# Predictions of a model fitted to DFT for possibly hypothetical materials

| Compound | Symmetry | Method | Vibrational Helmholtz energy A<sub>vib</sub> at 298 K [meV atom⁻¹] |
|---|---|---|---|
| Ca3F12Fr2Ru | P4/mmm | ML-r2SCAN meta-GGA | -2 |
| rubidium hexafluorophosphate (RbPF<sub>6</sub>) | R-3 | ML-r2SCAN meta-GGA | 28 |